Machine-learning estimates, not calculations

2H-MoS2 (P63/mmc), Cu_Mo substitution paired with a lithium interstitial by ML-predicted HSE06 → charge-neutral pair binding energy 1.84 eV